Estimated by a model fitted to DFT

| Compound | Symmetry | System | Functional | Remark | Result |
|---|---|---|---|---|---|
| orthorhombic N2OSi2 | Cmc21, orthorhombic | As-for-O substitution neighboring a Ti-for-Si substitution (As(O)–Ti(Si)) | ML-predicted HSE06 | shallow levels aren't counted | transition level below conduction band (-1/-2) 1.19 eV |
| 4H-SiC | P63mc | Ge on Si's site next to interstitial Cu | surrogate HSE06 | shallow levels aren't counted | transition level below conduction band (+1/-1) 0.44 eV |
| bixbyite O3Y2 | - | Al-for-Y substitution neighboring a Cl-for-O substitution (Al(Y)–Cl(O)) | ML-HSE06 | shallow levels aren't counted | transition level below conduction band (+4/+3) 5.49 eV |
| cubic Cu2O | Pn-3m, cubic | Al-for-Cu substitution neighboring a W-for-Cu substitution (Al(Cu)–W(Cu)) | surrogate HSE06 | shallow levels aren't counted | transition level below conduction band (+1/0) 0.52 eV |
| diamond cubic Si | Fd-3m, cubic | substitutional La atom neighboring the Li interstitial (La(Si)–Li(i)) | ML-HSE06 | shallow levels aren't counted | transition level below conduction band (+1/0) 0.77 eV |
| monoclinic O2Zr | - | P-for-O substitution neighboring a Sr-for-Zr substitution (P(O)–Sr(Zr)) | ML-predicted HSE06 | shallow levels aren't counted | transition level below conduction band (+5/+3) 3.63 eV |
| α-GaN | - | O-for-N substitution neighboring the Li interstitial (O(N)–Li(i)) | ML-HSE06 | shallow levels aren't counted | transition level below conduction band (+2/0) 0.11 eV |
| β-Ga2O3 | C2/m, monoclinic | Ni interstitial neighboring an O interstitial (Ni(i)–O(i)) | ML-HSE06 | shallow levels aren't counted | transition level below conduction band (+2/0) 1.97 eV |
| anatase (O2Ti) | - | Y-for-Ti substitution neighboring the Be interstitial (Y(Ti)–Be(i)) | surrogate HSE06 | shallow levels aren't counted | transition level below conduction band (+2/+1) 2.87 eV |
| zinc-blende Si0.5Ge0.5 | F-43m, cubic | As-for-Si substitution neighboring a S-for-Si substitution (As(Si)–S(Si)), alloy in an ordered configuration | ML-HSE06 | shallow levels aren't counted | transition level below conduction band (+2/+1) 0.73 eV |
| zircon-type HfO4Si | - | Mg-for-Si substitution neighboring the Mn interstitial (Mg(Si)–Mn(i)) | surrogate HSE06 | shallow levels aren't counted | transition level below conduction band (-2/-3) 0.49 eV |
| monoclinic HfO2 | P21/c, monoclinic | Nb-for-Hf substitution neighboring the Fe interstitial (Nb(Hf)–Fe(i)) | ML-HSE06 | shallow levels aren't counted | transition level below conduction band (+4/+3) 4.16 eV |
| alpha-Al2O3 | R-3c | Fe on Al's site next to Ti on Al's site | ML-HSE06 | shallow levels aren't counted | transition level below conduction band (0/-1) 3.56 eV |
| 2H-MoS2 | P63/mmc | Hf on Mo's site next to O on S's site | ML-predicted HSE06 | shallow levels aren't counted | transition level below conduction band (0/-1) 1.23 eV |
| HfZrO4 | Pc | Fe on Hf's site next to Ga on Hf's site, an ordered alloy | estimated HSE06 | shallow levels aren't counted | transition level below conduction band (-1/-2) 4.25 eV |